{"compound": "NiLaAsO6", "space_group": "P6322", "method": "ML-r2SCAN, quasi-harmonic to first order", "r2SCAN-calculated average linear thermal expansivity at T = 300 K [×10⁻⁶ K⁻¹]": 4.3}
{"compound": "YSb on O-terminated diamond(001)", "method": "ML-r2SCAN meta-GGA", "specific interface energy γ_i [J m⁻²]": -3.98}